Properties predicted by machine learning for materials that may not exist.

At the ML-r2SCAN+rVV10 level, Sr2TiO4(110) with a bcc W(110) overlayer (remark: this method failed a lab check) shows a work of separation of 1.84 J m⁻².